Calculated results with some random noise added

At the approximate hybrid DFT (HSE06) level, the Al-C pair (Al_Zr–C_O) in hafnium zirconate (space group Pc) (ordered alloy) shows a pair binding energy (positive if bound) for Fermi level at the conduction band minimum of -0.47 eV.